Estimated by a model fitted to DFT

4H-SiC (P63mc), As on Si's site next to S on C's site by surrogate HSE06 (remark: shallow levels aren't counted) → transition level above valence band (+3/+2) 1.29 eV
HfO2 (Pca21), Ta on Hf's site next to W on Hf's site by estimated HSE06 (remark: shallow levels aren't counted) → transition level below conduction band (+1/0) 1.49 eV